A fitted model's guesses for materials that may not exist.

Calculations on CaNiCuGa (space group R3m, No. 160) with ML-DFT-r2SCAN yield an absorption cross section per particle volume (C_abs/V) for a small sphere immersed in water, 400 to 700 nm of 29.0 μm²/μm³.

Calculations on TiMoGe (space group P-62m, No. 189) with ML-DFT-r2SCAN yield an absorption cross section per particle volume (C_abs/V) for a small sphere immersed in water, 400 to 700 nm of 10.2 μm²/μm³.

With ML-DFT-r2SCAN, we obtain for Zr6AgAu2 (space group Fmmm, No. 69) an absorption cross section per particle volume (C_abs/V) for a small sphere immersed in water, 400 to 700 nm of 14.1 μm²/μm³.

Calculations on Fe4IrZn5 (space group P4/mmm, No. 123) with ML-DFT-r2SCAN yield an absorption cross section per particle volume (C_abs/V) for a small sphere immersed in water, 400 to 700 nm of 17.0 μm²/μm³.

Calculations on MnAgPd5Au (space group P2/m, No. 10) with ML-DFT-r2SCAN yield an absorption cross section per particle volume (C_abs/V) for a small sphere immersed in water, 400 to 700 nm of 17.3 μm²/μm³.

With ML-DFT-r2SCAN, we obtain for Sr2Ag4Ga3As (space group P-4m2, No. 115) an absorption cross section per particle volume (C_abs/V) for a small sphere immersed in water, 400 to 700 nm of 29.5 μm²/μm³.

With ML-DFT-r2SCAN, we obtain for PrZr7Fe8As16 (space group C222_1, No. 20) an absorption cross section per particle volume (C_abs/V) for a small sphere immersed in water, 400 to 700 nm of 13.2 μm²/μm³.

With ML-DFT-r2SCAN, we obtain for Ba4MgTi2Pd8Au7 (space group Imm2, No. 44) an absorption cross section per particle volume (C_abs/V) for a small sphere immersed in water, 400 to 700 nm of 17.3 μm²/μm³.

Calculations on BaMg2Zn2Sn2 (space group R-3m) with ML-DFT-r2SCAN yield an absorption cross section per particle volume (C_abs/V) for a small sphere immersed in water, 400 to 700 nm of 9.7 μm²/μm³.

With ML-DFT-r2SCAN, we obtain for Y6Mg5In (space group Cmmm, No. 65) an absorption cross section per particle volume (C_abs/V) for a small sphere immersed in water, 400 to 700 nm of 18.5 μm²/μm³.

Calculations on Lu2CoAl3 (space group P6_3/mmc, No. 194) with ML-DFT-r2SCAN yield an absorption cross section per particle volume (C_abs/V) for a small sphere immersed in water, 400 to 700 nm of 13.6 μm²/μm³.

Calculations on TiSnSi2 (space group P6/mmm, No. 191) with ML-DFT-r2SCAN yield an absorption cross section per particle volume (C_abs/V) for a small sphere immersed in water, 400 to 700 nm of 11.3 μm²/μm³.

With ML-DFT-r2SCAN, we obtain for MoCoGa (space group I4mm, No. 107) an absorption cross section per particle volume (C_abs/V) for a small sphere immersed in water, 400 to 700 nm of 8.69 μm²/μm³.

Calculations on YSc2PtNi2In3 (space group Amm2) with ML-DFT-r2SCAN yield an absorption cross section per particle volume (C_abs/V) for a small sphere immersed in water, 400 to 700 nm of 14.7 μm²/μm³.

With ML-DFT-r2SCAN, we obtain for Cr7FeH8S8 (space group Pmma, No. 51) an absorption cross section per particle volume (C_abs/V) for a small sphere immersed in water, 400 to 700 nm of 8.73 μm²/μm³.

With ML-DFT-r2SCAN, we obtain for Ta2BN (space group Cmcm, No. 63) an absorption cross section per particle volume (C_abs/V) for a small sphere immersed in water, 400 to 700 nm of 13.8 μm²/μm³.

With ML-DFT-r2SCAN, we obtain for Sr2Pd6Ge (space group Fm-3m, No. 225) an absorption cross section per particle volume (C_abs/V) for a small sphere immersed in water, 400 to 700 nm of 20.2 μm²/μm³.

With ML-DFT-r2SCAN, we obtain for SrCa18LaMn2Ni2 (space group P-6m2) an absorption cross section per particle volume (C_abs/V) for a small sphere immersed in water, 400 to 700 nm of 48.8 μm²/μm³.

Calculations on KGe4Nb16Te16 (space group R3, No. 146) with ML-r2SCAN+rVV10 yield an absorption cross section per particle volume (C_abs/V) for a small sphere immersed in water, 400 to 700 nm of 8.93 μm²/μm³.

With ML-DFT-r2SCAN, we obtain for ZrTa2SnC (space group P4/mmm, No. 123) an absorption cross section per particle volume (C_abs/V) for a small sphere immersed in water, 400 to 700 nm of 12.6 μm²/μm³.

Calculations on Ca2Ni7GaAs3 (space group P4/mmm, No. 123) with ML-DFT-r2SCAN yield an absorption cross section per particle volume (C_abs/V) for a small sphere immersed in water, 400 to 700 nm of 25.7 μm²/μm³.

Calculations on CrGaAs (space group Cmcm) with ML-DFT-r2SCAN yield an absorption cross section per particle volume (C_abs/V) for a small sphere immersed in water, 400 to 700 nm of 8.52 μm²/μm³.

Calculations on Cr3Co3Si2 (space group R3m, No. 160) with ML-DFT-r2SCAN yield an absorption cross section per particle volume (C_abs/V) for a small sphere immersed in water, 400 to 700 nm of 7.52 μm²/μm³.

With ML-DFT-r2SCAN, we obtain for Cu2Ra3O5Cl2 (space group P4/nmm, No. 129) an absorption cross section per particle volume (C_abs/V) for a small sphere immersed in water, 400 to 700 nm of 9.2 μm²/μm³.